Machine-learning estimates, not calculations

1. R-3m Y2C(0001) on P63/mmc PdTe(0001): ML-estimated r2SCAN+rVV10 work of separation 3.18 J/m²
2. orthorhombic Te2SO7(010)/trigonal La2O2Se(01-11) junction: ML-estimated r2SCAN+rVV10 work of separation 0.22 J/m²